These calculated values have been blurred a little, so none is exact

Lu on Hf's site next to Lu on Hf's site in monoclinic HfO2 in P21/c was studied in approximate hybrid DFT (HSE06) (remark: the host may rearrange around Lu_Hf–Lu_Hf(0)), where its charge-state transition level (-2/0) referenced to the VBM equals 1.26 eV.